# ML estimates for real and hypothetical materials

## YCu2/AlP(001) stack
ML-r2SCAN with HSE06 band edges results
remark: this method failed a lab check
electron barrier height: 0.3 eV

## V3Ge/3C-SiC(110) stack
ML-r2SCAN with HSE06 band edges results
remark: this method failed a lab check
electron barrier height: 0.4 eV